| formula | space group | case | method | remark | result |
|---|---|---|---|---|---|
| BaSn₀.₂₅Ti₀.₇₅O₃/AgTaO₃ heterojunction, coherently strained to (001)-oriented SrTiO₃ | - | - | an ML model of a dielectric-dependent hybrid + spin-orbit coupling | this method failed a lab check | VBO (first layer − the second layer) -0.6 eV |
| Ni3Sb on AlN(10-10) | - | - | ML-r2SCAN with HSE06 band edges | this method failed a lab check | Φ_Bn 3.0 eV |
| β-(Al₀.₆₂₅Ga₀.₃₇₅)₂O₃/β-Al₁.₅In₀.₂₅Ga₀.₂₅O₃ heterojunction, coherently strained to (001)-oriented β-Al₀.₅Ga₁.₅O₃ | - | - | an ML model of a dielectric-dependent hybrid + spin-orbit coupling | this method failed a lab check | CBO (second layer − the first layer) -0.3 eV |
| BiOCl monolayer in contact with Bi(011̄2) | - | - | ML-r2SCAN+rVV10 with HSE06 band edges | this method failed a lab check | Φ_Bn -0.2 eV |
| amorphous Si49Al32Fe11Y8 oxynitride with 38% N | - | - | ML-r2SCAN+rVV10 | a learned potential made the glass | formation energy -2.3 eV atom⁻¹ |
| largely disordered SbMo on amorphous HfO2 | - | - | ML-DFT-r2SCAN | a learned potential made the glass | unrelaxed W_sep 0.5 J m⁻² |
| melt-quenched amorphous Al-Ti-Nb-O (cation ratio Al:Ti:Nb = 49:34:17) | - | - | ML-r2SCAN with HSE06's shift | a learned potential made the glass; this method failed a lab check | estimated band gap energy by the Tauc method 4.2 eV |
| melt-quenched amorphous C-Fe-Al (37 at.% Fe and 20 at.% Al, balance C) | - | - | ML-DFT-r2SCAN | a learned potential made the glass | density ρ 5.3 g/cm^3 |
| Dy2Mg3Rh4Se12 | R-3m | - | ML-GW (G0W0@r2SCAN) | 4f levels left out | estimated bandgap energy 1.3 eV |
| Hf18Sc2MnPd12Au3 | C2/m | (100) surface | ML-DFT-r2SCAN | - | vacuum work function 4.0 eV |
| melt-quenched amorphous Se-Ge-Sb (29 at.% Ge and 6 at.% Sb, balance Se) | - | - | ML-r2SCAN+rVV10 | a learned potential made the glass | tensile modulus 16 GPa |
| tetragonal Cd₂SnGeAs₄ | I4̄2m, no. 121 | - | ML-r2SCAN+rVV10 | - | ΔH_f -0.1 eV atom⁻¹ |